| Compound | Space group | System | Functional | Remark | Trap level E_t − E_v (-/0) [eV] |
|---|---|---|---|---|---|
| calcium hafnium oxide Ca6HfO8 | Fm-3m, No. 225 | nitrogen on the oxygen site | ML-DFT-HSE06 | further charges may be stable | 2.4 |